In place of calculations or measurements, all entries below give a machine-learned model's estimate of what the named method would yield. Some random noise has been added.

In the case of TiAl(101) on orthorhombic perovskite-type CaZrO3(001) with F at 3.3 atoms per nm² trapped beneath the film (remark: this method failed a lab check: a work of adhesion's change between two substrates), the relaxed separation work (lower of the values for leaving the impurity on the film or on the substrate) from ML-estimated r2SCAN+rVV10 is 1.7 J/m².
Here the pair stabilization energy (energy saved by combining two neutral defects into a neutral complex) for B at an interstitial site and S substituting for Si in adjacent positions in the Si lattice is given by ML-estimated HSE06 as about 2.9 eV.
For the relaxed separation energy per unit area for Rh(111) bonded to Sr-ended SrHfO3(101) (orthorhombic perovskite structure) with 6.0 atoms of H per square nanometre in between (remark: this method failed a lab check: a work of adhesion's change between two substrates), the ML-estimated r2SCAN+rVV10 value is 1.2 J/m².
Estimated segregation energy (negative when the best interface site is more stable than a site inside the semiconductor) for the C49-TiSi2 (C49)/Ge(110) interface with Fe at an interstitial site (remark: an idealized interface) (ML-estimated r2SCAN): -4.09 eV.
For an interstitial Fe atom as a nearest neighbour of Fe occupying one Ge site in germanium (remark: all defects neutral), we find the ML-estimated HSE06 pairwise binding energy to be 2.1 eV.
Entry for an interface holding N at a dose of 6.5e14 cm^-2 between TiN(001) and α-MoB-type WB(112) (remark: this method has passed no lab check, and failed one on pairs that react): ML-estimated r2SCAN+rVV10 work of separation = 1.6 J/m2.
